| Crystal | Symmetry | Method | Direct absorption at 589 nm [per μm] |
|---|---|---|---|
| Tl3(SO4)F3 | R3 | ML-r2SCAN shifted to the HSE06 gap | 0.0 |
| AgPH2O2 | C2/m | ML-r2SCAN+rVV10 shifted to the HSE06 gap | 0.0 |
| monoclinic AgYZnWO₆ | P2₁, #4 | ML-r2SCAN+U shifted to the HSE06 gap | 0.0 |
| CsPuSe2 | R-3m | ML-r2SCAN+rVV10 shifted to the HSE06 gap | 0.0 |
| orthorhombic Li₂PtO₂ | Immm, #71 | ML-r2SCAN shifted to the HSE06 gap | 0.0 |
| rhombohedral LuCuO₂ | R-3m, #166 | ML-r2SCAN shifted to the HSE06 gap | 0.0 |
| trigonal K₃LiMo₂O₈ | P-3m1, #164 | ML-r2SCAN shifted to the HSE06 gap | 0.0 |
| C14H28MnN6O4S2 | P-1 | ML-r2SCAN+rVV10 shifted to the HSE06 gap | 0.0 |
| KRb2Ti6In3O18 | R-3 | ML-r2SCAN shifted to the HSE06 gap | 0.0 |
| monoclinic In₆Te₂Se₄S₃ | Pm, #6 | ML-r2SCAN shifted to the HSE06 gap+SOC | 2.4 |
| monoclinic Ag₂In₂GeS₆ | C2/m, #12 | ML-r2SCAN shifted to the HSE06 gap | 1.6 |
| orthorhombic GaPO₄ | Pnma, #62 | ML-r2SCAN shifted to the HSE06 gap | 0.0 |
| Ca2MgB6O12 | R-3 | ML-r2SCAN shifted to the HSE06 gap | 0.0 |
| triclinic Li₃HgHP₂O₈ | P-1, #2 | ML-r2SCAN+U shifted to the HSE06 gap | 0.0 |
| triclinic MnGaO₃ | P-1, #2 | ML-r2SCAN+U shifted to the HSE06 gap | 0.0 |
| monoclinic WO₂ClF | Cc, #9 | ML-r2SCAN shifted to the HSE06 gap | 0.0 |
| orthorhombic Cs₂TiAs₂ | Ibam, #72 | ML-r2SCAN+rVV10 shifted to the HSE06 gap | 12.5 |
| cubic Cs₂CrF₆ | Fm-3m, #225 | ML-r2SCAN+U shifted to the HSE06 gap | 0.0 |
| orthorhombic SOF₂ | Pca2₁, #29 | ML-r2SCAN+rVV10 shifted to the HSE06 gap | 0.0 |
| tetragonal Sr₄CaTe₅ | I4/m, #87 | ML-r2SCAN+rVV10 shifted to the HSE06 gap | 0.0 |
| monoclinic Li₂Zn₂CeS₅ | C2/m, #12 | ML-r2SCAN+rVV10 shifted to the HSE06 gap | 0.1 |
| triclinic Bi₁₄MoWS₂₄O₃ | P-1, #2 | ML-r2SCAN shifted to the HSE06 gap | 11.4 |
| rhombohedral RbZn₂NpCl₈ | R-3, #148 | ML-r2SCAN+rVV10 shifted to the HSE06 gap | 0.0 |
| orthorhombic Ba₃Ti₂O₇ | Imm2, #44 | ML-r2SCAN shifted to the HSE06 gap | 0.0 |
| orthorhombic Ca₃Te₂Se | Immm, #71 | ML-r2SCAN+rVV10 shifted to the HSE06 gap | 0.0 |
| triclinic C₁₃H₂₁Cl₂FN₂Pd | P-1, #2 | ML-r2SCAN+rVV10 shifted to the HSE06 gap | 0.0 |
| tetragonal NiMnGa₄S₈ | P-4, #81 | ML-r2SCAN shifted to the HSE06 gap | 0.1 |
| tetragonal Hg₆Al₇O₁₆F | I-42d, #122 | ML-r2SCAN shifted to the HSE06 gap | 0.0 |
| tetragonal Ce₄Fe₈Si₂O₂₁ | I4/mcm, #140 | ML-r2SCAN+U shifted to the HSE06 gap | 0.6 |
| monoclinic NaLiTa₂O₆ | C2/c, #15 | ML-r2SCAN shifted to the HSE06 gap | 0.0 |
| trigonal BaNbSbO₆ | P-31c, #163 | ML-r2SCAN shifted to the HSE06 gap | 0.0 |
| monoclinic Hf₂(PO₄)₂(SO₄) | Pc, #7 | ML-r2SCAN shifted to the HSE06 gap | 0.0 |